Note: every value here is a machine-learned estimate of the named method's result; none was calculated or measured. Some random noise has been added.

For the work of separation (relaxed, with the impurity staying on whichever surface gives the lower energy) for an overlayer of W(110) on orthorhombic perovskite-type YAlO3(010) with 4.6 atoms/nm² of P at the buried interface (remark: not checked against measurements), the estimated r2SCAN value is 1.1 J/m².
Here the relaxed adhesion energy (work per area to split the interface, minimized over which surface keeps the impurity) for the interface between Fe(110) and CuAl2-type Ni2B(101) containing F at 1/2 monolayer coverage (remark: this method has passed no lab check, and failed one on pairs that react) is given by estimated r2SCAN+rVV10 as about 1.2 J/m².
Estimated r2SCAN | an interface holding S at a dose of 7.4e14 cm^-2 between Na(110) and LaAlO3(11-20) (rhombohedral perovskite structure) (remark: not checked against measurements) | relaxed separation energy per unit area | about 0.2 J/m²
Estimated r2SCAN+rVV10 relaxed interfacial work of separation for the RuAl(110)/VC(110) (rock salt structure) junction incorporating Cr at 5.5 atoms per nm² (remark: this method has passed no lab check, and failed one on pairs that react): about 4.16 J/m².
The relaxed adhesion energy (work per area to split the interface, minimized over which surface keeps the impurity) obtained with estimated r2SCAN for V(110) on Y2O3(110) (bixbyite structure) with 1.1e15 atoms/cm² of N trapped beneath the film (remark: not checked against measurements) is 0.7 J/m2.
The estimated r2SCAN+rVV10 data give the work of separation (relaxed, with the impurity staying on whichever surface gives the lower energy) for Ir(111) in contact with rutile-type TiO2(101) across an interface containing C at 0.13 monolayer coverage (remark: this method failed a lab check: a work of adhesion's change between two substrates) as about 1.12 J/m2.
The work of separation that estimated r2SCAN assigns to a layer of Sb(0001) on a substrate of Ta-ended ε-Fe2N-type Ta2N(0001) with an amount of N equivalent to 1.44 ML sandwiched between them (remark: not checked against measurements) is 0.1 J/m².
The estimated r2SCAN number for the relaxed work of adhesion of Ni(111) on delafossite-type PtCoO2(01-12) with H at a coverage of 2/3 ML where the two meet (remark: not checked against measurements) is 0.89 J/m².
Within estimated r2SCAN, the relaxed separation energy per unit area for a film of W(110) on B-ended aluminium diboride-type HfB2(0001) with a sheet density of 3.5e14 N atoms per cm² at the interface (remark: not checked against measurements) comes to 3.5 J/m².
Next is Co(0001)/X2 oxyorthosilicate-type Y2SiO5(-111) with Cl at 0.56 monolayer coverage between film and substrate (remark: not checked against measurements), where estimated r2SCAN puts the work of adhesion (energy per area to part the interface into relaxed surfaces, leaving the impurity where the energy is lower) at 0.38 J/m2.
The table lists the estimated r2SCAN work of separation for the Mo(110)/TaN-ended Ta2N(10-11) (ε-Fe2N structure) stack with Ti at 10.6 atoms per nm² between the layers (remark: not checked against measurements) as about 3.7 J/m².
Turning to CuZn(110) on La2O3(0001) (A-type sesquioxide structure) with O at a dose of 6.4e14 cm^-2 trapped beneath the film (remark: this method failed a lab check: a work of adhesion's change between two substrates), the estimated r2SCAN+rVV10 work of separation (relaxed separated slabs minus the joined interface, per unit area, with the impurity on its preferred side) amounts to 1.2 J/m2.
Modelling Mo(110) on bixbyite-type Sc2O3(110) with 0.22 ML of Mg between them (remark: not checked against measurements) with estimated r2SCAN, one finds that the relaxed interfacial work of separation is 1.5 J/m2.
